Wherever a method is named below, the value is a machine-learned estimate of what it would give, not a calculation or measurement. Some random noise has been added.

For Al at an interstitial site at an interface site in the Eu/Ge (001) stack (remark: an idealized interface), the interfacial segregation energy expected from ML-estimated r2SCAN is -3.34 eV.
For a substitutional Ga atom in the interfacial region of Pd₂Ge/Si (111) (remark: an idealized interface), ML-estimated r2SCAN gives the minimum segregation energy (interface minus semiconductor interior, at the most favourable site) as -1.09 eV.
ML-estimated r2SCAN | one Sb atom in place of a host Si atom at the interface of Cd on Si (110) (remark: an idealized interface) | best-site segregation energy | -0.85 eV
The interface segregation energy that ML-estimated r2SCAN assigns to a substitutional Sn atom at the buried interface of HfSn (relaxed from COD 2310242)-covered Ge (001) (remark: an idealized interface) is -0.29 eV.
We report the ML-estimated r2SCAN segregation energy (dopant energy at the best interface site minus that inside the semiconductor) for the B-on-Si substitution at the interface of Si (111) with an overlayer of Pd (fcc) (remark: an idealized interface) as about -0.4 eV.
ML-estimated r2SCAN puts the interface segregation energy (lowest-energy interface site minus semiconductor bulk site) for a single Fe interstitial at the buried interface of AuZn-covered Ge (001) (remark: an idealized interface) at about -2.1 eV.
The ML-estimated r2SCAN number for the bulk-to-interface segregation energy of an extra Cr atom between lattice sites at the interface of Hf₃Ge₂ on Si (001) (remark: an idealized interface) is about -1.8 eV.
For Pt at an interstitial site at the interface between EuSi₂ and Ge (110) (remark: an idealized interface), we find the ML-estimated r2SCAN dopant segregation energy (best interface site relative to the semiconductor interior, negative if the interface is preferred) to be -3.7 eV.
The ML-estimated r2SCAN functional places the segregation energy (best interface site versus semiconductor bulk, negative values favour pile-up) for an interface between Y₃Si₅ and Ge (111) containing an extra B atom between lattice sites (remark: an idealized interface) at about -3.25 eV.
Going by ML-estimated r2SCAN, the segregation energy (dopant energy at the best interface site minus that inside the semiconductor) for the Hf₂La₂O₇/Si (001) heterointerface hosting the Mn interstitial (remark: an idealized interface; a learned potential made the glass) should be 0.0 eV.
